Calculated results with some random noise added

Q: What does approximate HSE06 give for the Sr_Hf-Zr_Hf pair in HfO2 (Pca21) (remark: the host may rearrange around Sr_Hf–Zr_Hf(+1); the host may rearrange around Sr_Hf(+1))?
A: The stabilization energy of the pair in Sr_Hf(+1) + Zr_Hf(0) → Sr_Hf–Zr_Hf(+1) is -0.13 eV.